## monoclinic PbOPH6Cl3 (Pm, no. 6)
ML-r2SCAN+rVV10 shifted to the HSE06 gap results
threshold energy for direct absorption of 1 per micrometer: 4.02 eV

## hexagonal Y-Ir-Ga compound Y2IrGa3 (P63/mmc, no. 194)
ML-r2SCAN results
electron spin polarisation at ε_F: 22 %

## glassy Ge7Sb14Te79 (at.%)
ML-r2SCAN+rVV10 results
remark: a learned potential made the glass
mean coordination number: 2.5

## K3DySiGeTeO10 (R3m)
ML-r2SCAN shifted to the HSE06 gap results
refractive index n_c at 589 nm: 1.75

## trigonal In2Y2SeS3 (P3m1, no. 156)
ML-r2SCAN+SOC results
VB spin splitting: 0.04 meV

## monoclinic Ba-Pd-Ag compound Ba4PdAg2 (C2/m, no. 12)
ML-r2SCAN results
elastic stiffness constant C44: 11.2 GPa

## orthorhombic CsRbPdF4 (cesium rubidium palladium fluoride) (Pmmm, no. 47)
ML-r2SCAN+U results
E-modulus: 30.5 GPa

## trigonal MoGaGe (molybdenum gallium germanide) (P3212, no. 153)
ML-r2SCAN results
Debye temp.: 488 K